Surrogate-model predictions

formula	theory	remark	work of separation [J/m²]
BaMg2Sb2(0001) with a PaAs2(001) overlayer	ML-predicted r2SCAN+rVV10	this method failed a lab check: work of separation	0.9
Rb2PtCl6(110) with a MgTe2(110) overlayer	ML-predicted r2SCAN+rVV10	-	0.3
CuS2(110) with a Pd3Sn(100) overlayer	ML-predicted r2SCAN+rVV10	-	2.3
Ta2N(10-10) with a Nb5Si3(100) overlayer	ML-predicted r2SCAN+rVV10	-	4.3
Cu3Au(111) on ZrO2(100) (polar orthorhombic hafnia structure)	ML-predicted r2SCAN+rVV10	this method failed a lab check: a work of adhesion's change between two substrates	0.8
BaMg2P2(10-11) with a TiSi2(001) (Cmcm) overlayer	ML-predicted r2SCAN+rVV10	this method failed a lab check: work of separation	1
WN(10-12) with a ScNi2(111) overlayer	ML-predicted r2SCAN+rVV10	-	4.5
P-6m2 WC(10-11) on Pnma Ru2Si(001)	ML-predicted r2SCAN+rVV10	-	4.5